According to ML-HSE06 + spin-orbit coupling, the GaAsSb (Sb fraction 0.8125)/ZnCdSe (Zn fraction 0.3125) interface on a (001) Zn0.3125Cd0.6875Se substrate (remark: this method failed a lab check) has a conduction band offset ΔEc (positive if lower in the first layer) of -0.47 eV.